Surrogate-model predictions

polar orthorhombic HfO2, one Ti atom in place of a host Hf atom directly beside substitutional Cu on the Hf site
functional: estimated HSE06
E_B (neutral): 0.39 eV